# Learned estimates of DFT results for known or invented materials

Formula	Symmetry	Theory	Mass per unit volume [g/cm^3]
Mn3Co4Al	#139	ML-DFT-r2SCAN	7.68